Machine-learning estimates, not calculations

[surrogate r²SCAN+rVV10] ZnAl₂Se₄(001) with a KMgH₃(100) overlayer: work of separation = 1.11 J/m2
[surrogate r²SCAN+rVV10] Ag₂O₃(010) with a SiO₂(110) (I4̄2d) overlayer: work of separation = 2.04 J/m2